Estimates, from a fitted model

Columns: ML-estimated band gap [eV]; ML-estimated bulk modulus K [GPa]; ML-estimated room-temperature thermal conductivity [W/(m K)]; ML-estimated elastic modulus E [GPa]; ML-estimated hardness [HV]
CsPb2Br2Cl3: 4.11 15.9 0.34 21 34.5
K1.4Cs0.6TeI6: 1.45 13.0 0.44 15 67
Ti0.907Ge0.1S2 [P-3m1]: 0.69 46.8 3.3 68 190
Ge0.9Sn0.1O: 2.49 44.4 2.2 69 389
KCeS3: 2.24 38.9 1.6 48 224
Nd3TmSnPb3O14: 2.68 158 1.4 170 788
Cs1.2Rb0.8CaH4: 4.66 16.0 1.6 28 148
Ga4BiTe3: 0.80 33.8 4.5 44 112
AgCaF3: 5.13 70 1.5 67 152
RbAuF3: 1.89 35.3 1.9 33 180
Co2.85Ni0.15O4: 1.42 215 9 200 1201
In0.1Ga0.9As0.01Sb0.99: 0.61 55 9 76 403
AgH2C3S: 2.59 15.9 1.7 18 175
Eu5Fe3S6C7: 1.38 59 3.5 90 454
Ba2ScGaTe4.95Se0.05: 0.97 32.6 0.69 43 200
Li3InP2: 1.84 45.8 5.4 90 493
Sr2ZnSi1.8Sn0.2O7: 5.76 102 2.1 120 661
Cs2Zn3Se4: 3.19 26.3 0.8 38 130
KAg3O2: 1.75 38.8 1.0 31 146
Na3ZnB4.8Ca0.2O10: 3.25 49.6 2.6 66 478
BO2: 6.29 15.8 11 35 535
Co3WBr2O5: 2.68 45.7 2.3 61 423
CdBi0.99Eu0.01S2Cl [Pnma]: 1.92 42.9 0.71 49 109
K2Te0.15O1.85: 2.88 37.5 1.4 40 153
Ba2TlTaO6: 3.07 140 2.5 170 701
Tl2SeBr6: 2.04 19.3 0.47 22 64
Sr2Li4Sn3Se8S: 1.89 34.6 0.70 46 206
CaGaH5: 4.28 29.9 2.7 50 283
Na3NiI5: 1.80 13.6 0.74 16 77
Na3FeBi3Te4S3: 0.41 30.5 0.60 38 85
K3TeI7: 1.57 11.6 0.44 14 59
Bi1.5Yb0.5Se3: 0.41 45.9 0.8 50 128